Estimates, from a fitted model

Columns: ML-estimated polycrystalline Young's modulus [GPa]; ML-estimated formation enthalpy per atom [eV/atom]; ML-estimated volume per atom [Å³]; ML-estimated θ_D [K]
Er0.667In0.667Sc0.667Ge1.2Si0.8O7 (C2/m, #12) = 169 -2.84 12.4 490
Y4Mn1.92Fe0.08In0.973Ge4 (C2/m, #12) = 130 -0.75 21 300
Ta0.54Fe0.37Al0.072Ga0.018 (R-3m, #166) = 257 -0.19 14.9 340
Ti0.2V0.8C = 473 -0.63 9.5 940
Zn0.54Hg0.46O (Fm-3m, #225) = 62 -1.08 13.3 210
Ba2Fe3Br4O15 = 56 -1.16 15.6 260
SbSn3 = 53 -0.07 28 180
YbHfTaVNbC5 = 387 -0.72 11.6 510
Mn2CuB2 (Cmmm, #65) = 261 -0.25 9.3 570
Ce3Y8Si6C3 = 120 -0.74 23 330
GdPr3(NiP)8 = 189 -1.03 14.9 390
Ti0.3V0.7C = 478 -0.67 9.5 940
Sr6Li2Mo4Pt2O23 = 95 -2.39 13.5 340
GdSn1.62Ge0.38 = 89 -0.69 25 230
HfTaZrTiVC5 = 437 -0.87 11.3 600
Hf3P7 = 205 -0.94 16.5 430
Ta0.27Fe0.73 = 253 -0.11 12.8 390
Ta2SiN = 336 -0.84 13.0 410
Mo0.96Cr0.04 = 319 -0.01 15.4 450
N2Si0.18Ta3Ti2.82Zr2 = 237 -0.88 15.6 350
La5Gd4Nb3O21 = 169 -3.60 14.3 410
Pd0.08Pt0.92 = 174 0.02 15.0 240
CoTiP = 313 -1.11 12.4 620
FB2 = 76 -1.26 10.0 590